Q: What does ML-r2SCAN meta-GGA give for Ac2SnO (space group Pnma)?
A: The bulk elastic modulus is 49.9 GPa.

Q: What does ML-r2SCAN+rVV10 with HSE06 band edges give for the Im-3m Nb(110)/Fm-3m KF(100) interface (remark: this method failed a lab check)?
A: The ΦBn is 1.50 eV.

Q: What does ML-r2SCAN meta-GGA give for PbY2ZrO6 (space group C2)?
A: The formation enthalpy is -3.26 eV per atom.

Task: estimate the ML-HSE06+D3 result for HgHSeF (space group P2_1/m).
Answer: formation enthalpy -0.78 eV per atom

Task: estimate the ML-r2SCAN meta-GGA result for TlGe3TaO9 (space group P-6c2).
Answer: bulk elastic modulus 76 GPa

Task: estimate the ML-HSE06 hybrid DFT result for OsNiP (space group Pnma).
Answer: predicted band gap 0.00 eV

Q: What does ML-r2SCAN+rVV10 give for amorphous Ti57Al38Si5 oxide (remark: a learned potential made the glass)?
A: The density is 3.58 g/cm^3.

Task: estimate the ML-r2SCAN+U and HSE06 result for KMnCl3·2H2O (space group P-1).
Answer: optical dielectric constant 2.54

Q: What does ML-r2SCAN+rVV10 give for Li2CO3(001) (zabuyelite structure) covered by Nb(110) (remark: this method failed a lab check)?
A: The ideal work of separation (W_sep) is 0.56 J/m^2.

Q: What does ML-DFT (PBEsol) give for Y5Fe2Sb (space group I4/mcm)?
A: The predicted band gap is 0.00 eV.

Task: estimate the ML-r2SCAN+rVV10 result for Y2O3(110) (bixbyite structure) covered by Al(111) (remark: this method failed a lab check).
Answer: ideal work of separation (W_sep) 1.22 J/m^2

Task: estimate the ML-r2SCAN meta-GGA result for Ca10Ru4PtRh (space group I4_1/amd).
Answer: free-carrier plasma frequency 2.18 eV

Q: What does ML-HSE06 + spin-orbit coupling give for a ZnSe0.75S0.25/Si0.59375Ge0.28125Sn0.125 heterostructure (substrate: Si0.5Ge0.5(001)) (remark: this method failed a lab check)?
A: The band offset CBM(Si0.59375Ge0.28125Sn0.125) − CBM(ZnS0.25Se0.75) is -0.18 eV.

Q: What does ML-r2SCAN with HSE06 band edges give for H on S's site in Sr2P2S6 (space group P21/c) (remark: further charges may be stable)?
A: The E(1+/0) - E_VBM is 1.87 eV.

Task: estimate the ML-r2SCAN meta-GGA result for a Sn3Zr gate on a-HfO2 (remark: a learned potential made the glass; this method failed a lab check).
Answer: eWF 4.01 eV

Task: estimate the ML model of a dielectric-dependent hybrid + spin-orbit coupling result for a SrTi0.5Zr0.5O3/KNbO3 heterostructure (substrate: SrTiO3(001)) (remark: this method failed a lab check).
Answer: band offset VBM(SrZr0.5Ti0.5O3) − VBM(KNbO3) -0.16 eV

Q: What does ML-r2SCAN meta-GGA give for Cr2Ge2O7(20-1) surface (space group C2/m)?
A: The surface energy per unit area is 1.11 J/m^2.

Task: estimate the ML-r2SCAN+rVV10 result for a-SiO2-MgO-B2O3-Al2O3 (27 mol% MgO, 12.9 mol% B2O3 and 9.8 mol% Al2O3, balance SiO2) (remark: a learned potential made the glass).
Answer: energy of formation from the elements -2.92 eV per atom

Task: estimate the ML-r2SCAN+rVV10 result for a single tantalum impurity atom in Bi (space group R-3m).
Answer: solution enthalpy referenced to the pure solute element 3.18 eV

Q: What does ML-r2SCAN meta-GGA give for Sb3O4F (space group P21/c)?
A: The electron effective mass is 1.39 m₀.

Q: What does ML-r2SCAN meta-GGA give for a crystalline VWC2 gate on a-Al2O3 (remark: a learned potential made the glass)?
A: The W_sep (unrelaxed) is 0.92 J/m^2.

Q: What does ML-r2SCAN meta-GGA give for MnFe3Co8Be3Al (space group Pm-3m)?
A: The formation enthalpy is -0.20 eV per atom.

Q: What does ML-PBEsol + spin-orbit coupling give for ScNi4Sn (space group F-43m)?
A: The resistivity ρ at 300 K is 58 uOhm cm.

Q: What does ML-r2SCAN+rVV10 give for a-As32Sb68 (remark: a learned potential made the glass)?
A: The E is 31.2 GPa.

Task: estimate the ML-r2SCAN meta-GGA result for a-SiO2-Y2O3-P2O5 (18.5 mol% Y2O3 and 8.9 mol% P2O5, balance SiO2) (remark: a learned potential made the glass).
Answer: static dielectric constant 7.20

Q: What does ML-r2SCAN meta-GGA give for K3Ba2CaF15 (space group P-1) (temperature: 300)?
A: The mean κ_lat at room temperature with no phonon–isotope scattering (r2SCAN phonon BTE) is 0.89 W/(m K).

Q: What does ML-r2SCAN meta-GGA give for MgZn2MoN4 (space group Pmn2_1)?
A: The electron effective mass is 1.77 m₀.

Task: estimate the ML-r2SCAN+rVV10 with HSE06 band edges result for the I4/mmm Pt2Si(100)/I4/mmm Sr3Ti2O7(001) interface (remark: this method failed a lab check).
Answer: ΦBn 0.86 eV

Q: What does an ML model of the study of adsorption in HSE06 (starting from r2SCAN's structures) give for Na3PuTi2Te6(010) surface (space group C2/m)?
A: The H adsorption energy (HSE06) is 0.18 eV.

Q: What does ML-HSE06 + spin-orbit coupling give for a Zn0.5625Cd0.4375S0.3125Se0.6875/AlAs0.25P0.5Sb0.25 heterostructure (substrate: GaAs(001)) (remark: this method failed a lab check)?
A: The band offset VBM(Zn0.5625Cd0.4375S0.3125Se0.6875) − VBM(AlAs0.25P0.5Sb0.25) is -0.82 eV.

Task: estimate the ML-r2SCAN+rVV10 result for amorphous C71Si26H3 at 2.766 g/cm³ (remark: a learned potential made the glass).
Answer: energy of formation from the elements 0.48 eV per atom

Q: What does ML-HSE06 on a learned potential's paths give for barium vacancy migration in Ba2Al6O11 (space group Pnnm) (ion charge: 2, path: the easiest)?
A: The migration barrier is 1.80 eV.